## amorphous Si52Ca34Al14 oxide
ML-r2SCAN+rVV10 results
remark: a learned potential made the glass
volumetric mass density: 2.70 g/cm^3

## non-crystalline MgYTiOx (Mg:Y:Ti = 60:31:9)
ML-r2SCAN with HSE06's shift results
remark: a learned potential made the glass; this method failed a lab check
predicted optical gap E_opt from Tauc extrapolation: 4.55 eV

## PbZr2 (I4/mmm)
ML-r2SCAN+rVV10 results
compression modulus: 102 GPa

## Fe5CoNi2 (Pn-3m)
ML-r2SCAN meta-GGA results
enthalpy of formation: -0.06 eV/atom

## hafnium triselenide (001)/rubidium hexachloroplatinate (111) heterojunction
ML-r2SCAN+rVV10 with HSE06 band edges results
valence band offset (HfSe3 relative to Rb2PtCl6): 1.82 eV

## USrBa2S6 (P21/c)
ML-r2SCAN meta-GGA results
ε_∞: 5.72

## Pd2Zn5 (C2/c), (201) surface
ML-r2SCAN meta-GGA results
workfunction: 4.51 eV

## Mn4Se3Br2 (P-3m1)
ML-r2SCAN+rVV10 results
m_e*: 1.20 m₀

## Ca2BiI (R-3m), (0001) surface
ML-r2SCAN+rVV10 results
ionisation energy: 4.37 eV

## Fm-3m Ag(100) on I-42d ZnSnSb2(110)
ML-r2SCAN+rVV10 with HSE06 band edges results
remark: this method failed a lab check
φ_Bn: 0.30 eV

## ScCoO3 (Cmcm)
ML-HSE06 hybrid DFT results
predicted bandgap: 3.43 eV

## junction between AlGaAs (Al content 75%) and AlGaAs (Al content 56.25%) on GaP0.625Sb0.375(001)
ML-HSE06 + spin-orbit coupling results
remark: this method failed a lab check
valence band offset (Al0.75Ga0.25As relative to Al0.5625Ga0.4375As): -0.11 eV

## calcium oxide (100)/silver indium sulfide (110) heterojunction
ML-r2SCAN+rVV10 with HSE06 band edges results
valence band offset (CaO relative to AgInS2): -1.01 eV

## amorphous As36Ge19Se25S20
ML-r2SCAN+rVV10 results
remark: a learned potential made the glass
E-modulus: 21.0 GPa

## Nb4N5 (P-6m2)
ML-r2SCAN meta-GGA results
ρ(300 K): 101 μΩ cm

## CdZn3Te4 (P-4m2), missing Te atom
ML-r2SCAN+rVV10 with HSE06 band edges results
remark: further charges may be stable
trap level E_t − E_v (0/−1): 1.55 eV